At the ML-r²SCAN level, the (111) surface plane of L21 ScAu2In shows a specific surface energy of 1.07 J/m2. At the ML-r²SCAN level, amorphous Ta41Al35Ba24 oxide (remark: a learned potential made the glass) shows a DC dielectric constant of 12.8. At the ML-r²SCAN level, Sc2AgZn3 in Fmmm shows a bulk modulus K of 86 GPa. At the ML-r²SCAN level, a neutral vacant Al site in B3InAl2 in P63/mmc (Al-rich) shows a formation enthalpy of 1.01 eV. At the ML-r2SCAN on a learned potential's paths level, Va(Si) migration in V12Si3As in Pmmm (path: the easiest) shows a migration barrier of 1.78 eV. According to ML-HSE06, the (001) surface plane of Cd3SiO5 in P4/nmm (from the bulk band edges) has an ionization potential of 5.54 eV. According to ML-r²SCAN, Ca3In2Ti2 in Immm has a modulus of rigidity (G) of 24.9 GPa. At the ML-r²SCAN level, MgLaAg3 in Cmcm shows a bulk modulus K of 63 GPa. At the ML-r²SCAN level, Ba in hcp Co at 550 K shows a ΔG_seg (bulk → GB) of -2.07 eV. At the ML-r²SCAN level, K3Ga4Bi4 in Immm shows an intrinsic resistivity at 300 K of 82 μΩ·cm. According to ML-HSE06 with spin–orbit coupling, MgNi3S4 in R-3m has an average electron effective mass of 0.74 m₀. According to ML-r2SCAN+rVV10, amorphous YKPOx (Y:K:P = 43:34:23) (remark: a learned potential made the glass) has a ΔE_form of -3.16 eV atom⁻¹. At the ML-HSE06 level, the (011) surface plane of C2H20MgLi2N6O22P6 in P-1 (from the bulk band edges) shows an ionization potential of 7.91 eV. According to ML-r2SCAN+rVV10, CsBiCdCl6 in P-31c has an average electron effective mass of 2.00 m₀. At the ML-r2SCAN+rVV10 level, Cmcm VB(010) on P63/mmc Al5C3N(0001) (remark: this method failed a lab check) shows a separation work of 2.68 J/m2. At the ML-r2SCAN with HSE06 band edges level, an Al-for-Mg substitution in anti-bixbyite Mg3P2 (at the defect's most favorable μ limit) (remark: further charges may be stable) shows a defect formation energy E^f for a mid-gap Fermi level of -0.09 eV. At the ML-PBE0 level, RbFeZnF6 in Pnma (remark: without LO-TO splitting) shows an ω_max(Γ) of 592 cm⁻¹. At the ML-r²SCAN level, Co5Ni3Si18 in Cm shows a modulus of rigidity (G) of 93 GPa. According to ML-r2SCAN+rVV10, amorphous Ga–Ge–Te–Se (13 at.% Ga, 28 at.% Ge, 19 at.% Te and 40 at.% Se) (remark: a learned potential made the glass) has a tensile modulus of 26.2 GPa. At the ML-r²SCAN level, NiAu2Sn4 in R-3m shows an intraband plasma frequency of 6.27 eV. According to ML-r2SCAN+rVV10, K2SiS4 in C2 (temp. 300 K) has a phonon thermal conductivity of the isotopically pure crystal of 0.64 W m-1 K-1. At the ML-r²SCAN level, Ba6Ca2Ni3Sn5Pd in Pmmm shows a ΔHf of -0.55 eV atom⁻¹. According to ML-r²SCAN, LaScO3 in P63cm has an electronic contribution to the dielectric constant of 4.11. At the ML-r2SCAN+rVV10 with HSE06 band edges level, rhombohedral CuGaO2(01-12) covered by face-centered cubic Au(100) (remark: this method failed a lab check) shows a Schottky barrier to the conduction band of 1.10 eV. At the ML-r²SCAN level, ordered CsMg0.75Zn0.25InTe3 in C2/m shows a bulk modulus K of 17.8 GPa. At the ML-r²SCAN level, a neutral Mg vacancy in Mg2InTaO6 in Fm-3m (Mg-rich) shows a formation enthalpy of 7.85 eV. At the ML-r2SCAN+D4 level, the (0001) surface plane of Zr2S in P-3m1 shows a work function φ of 4.52 eV. At the ML-r²SCAN level, Hf3Be4Si4SnO20 in P21/m (temp. 300 K) shows a phonon thermal conductivity of the isotopically pure crystal of 11.0 W m-1 K-1. At the ML-r2SCAN+rVV10 level, amorphous Ba-Al-O-N (cation ratio Ba:Al = 63:37, N/(N+O) = 0.15) (remark: a learned potential made the glass) shows a volumetric mass density of 4.91 g cm⁻³. According to ML-r2SCAN+U, AgW(PO4)2 in I-42d has an estimated Eg of 1.48 eV. At the ML-r²SCAN level, crystalline NbZnN2 on amorphous Al2O3 with 7 O/nm² between them (remark: a learned potential made the glass) shows a work per unit area to separate the interface without relaxation of 3.42 J/m2. According to ML-r2SCAN+rVV10, Ge2S3I2 in P-3 has an effective hole mass of 3.00 m₀.